Surrogate-model predictions for real and hypothetical materials (not calculations)

| Compound | Symmetry | System | Method | Remark | Result |
|---|---|---|---|---|---|
| amorphous iron-tantalum-tungsten (63 at.% Fe, 24 at.% Ta and 13 at.% W) | - | - | ML-r2SCAN meta-GGA | a learned potential made the glass | formation energy 0.21 eV atom⁻¹ |
| BaTl₂WSe₃S | No. 166 | - | ML-r2SCAN meta-GGA | without LO-TO splitting | maximum zone-center phonon frequency (no LO-TO splitting) 381 cm⁻¹ |
| SrGeO₃/LaGa₀.₇₅In₀.₂₅O₃ heterojunction, (001) orientation, at the in-plane lattice constant of BaSnO₃ | - | - | an ML model of a dielectric-dependent hybrid + spin-orbit coupling | this method failed a lab check | valence band lineup (SrGeO₃ measured from LaGa₀.₇₅In₀.₂₅O₃) 0.27 eV |
| amorphous SiO₂/HfO₂ with a mixed-oxide dipole layer (75% Al, 25% Po) | - | - | ML-r2SCAN meta-GGA | a learned potential made the glass; this method failed a lab check; the HfO2 is largely crystalline | threshold voltage shift -0.397 V |
| Mg2Be2ZnCd3Se8 | Pmn21 | Mg migration by the interstitial mechanism, charge: 2, path: the easiest | ML-HSE06 on a learned potential's paths | - | migration barrier 0.74 eV |
| Lu₂RuAl | No. 123 | - | ML-r2SCAN meta-GGA | - | rigidity modulus 57 GPa |
| Au (110)–1L-BiOCl interface | - | - | ML-r2SCAN+rVV10 | - | unrelaxed separation energy per unit area 0.44 J/m2 |
| interface between V₂B₃ and O-terminated diamond (100) | - | - | ML-r2SCAN meta-GGA | - | interfacial energy σ -2.38 J/m2 |
| L21 Co₂MnAl (110) on cubic CaS (100) | - | - | ML-r2SCAN+rVV10 with HSE06 band edges | this method failed a lab check | barrier height ΦBn 0.75 eV |
| CuGePS | R3m | Sb on Ge's site | ML-r2SCAN with HSE06 band edges | further charges may be stable | (0/+1) CTL above the VBM 0.38 eV |
| AuZn₂GaS₄ | No. 121 | Zn-on-Ga antisite (ZnGa), defect formation energy minimized over growth conditions | ML-r2SCAN with HSE06 band edges | further charges may be stable | ΔHf (EF = E_VBM + Eg/2) 0.07 eV |
| Mn₃(AsO₄)₂ | No. 14 | - | ML-HSE06 hybrid DFT | - | electronic dielectric constant 3.24 |
| Gd2CrO6 | C2/c | neutral Cr vacancy, Cr-rich | ML-r2SCAN meta-GGA | - | formation energy 10.42 eV |
| orthorhombic Ni₃B (001) on monoclinic TiO (201) | - | - | ML-r2SCAN+rVV10 | this method failed a lab check | work of separation 3.54 J/m2 |
| Ca₂Pd₃GaGe₄ | No. 115 | - | ML-r2SCAN meta-GGA | - | bulk elastic modulus 93 GPa |
| P42/mnm FeF2(101) on P63/mmc WS2(0001) | - | - | ML-r2SCAN+rVV10 | this method failed a lab check | work of separation 0.41 J/m2 |